Machine-learning estimates, not calculations

Formula, Functional, Remark, Work per unit area to separate the interface into two free surfaces [J/m²]
D019 trititanium aluminide (0001)/trigonal gallium phosphate (0001), ML-predicted r2SCAN+rVV10, this method failed a lab check: work of separation, 2.9
Pm-3m KMgF3(100) on Pnma Sb2S3(101), ML-predicted r2SCAN+rVV10, -, 0.28
R-3m MoB2(01-12) on Pm-3m ThTe(100), ML-predicted r2SCAN+rVV10, -, 3.88
Fm-3m Al(100) on Fd-3m SrPd2(100), ML-predicted r2SCAN+rVV10, -, 3.16
P6/mmm LaGa2(0001) on Pnna SnWO4(010), ML-predicted r2SCAN+rVV10, this method failed a lab check: work of separation, 2.07
cubic scandium monoselenide (100)/tetragonal K2MgH4(001), ML-predicted r2SCAN+rVV10, this method failed a lab check: work of separation, 0.57
monoclinic niobium diarsenide (001)/cubic cadmium fluoride (110), ML-predicted r2SCAN+rVV10, this method failed a lab check: work of separation, 1.97
hexagonal vanadium phosphide (10-10)/cubic vanadium nitride (100), ML-predicted r2SCAN+rVV10, -, 0.94
P-Ti3AlC(111)/inverse perovskite Ti3InN(110), ML-predicted r2SCAN+rVV10, -, 4.41
P63/mmc Be(0001) on I4/mmm TiGa3(101), ML-predicted r2SCAN+rVV10, -, 2.87
tetragonal zinc silicon arsenide (110)/orthorhombic zinc monoarsenide (010), ML-predicted r2SCAN+rVV10, -, 1.1
tetragonal Zr5Te4(100)/cubic LaMg(110), ML-predicted r2SCAN+rVV10, -, 1.13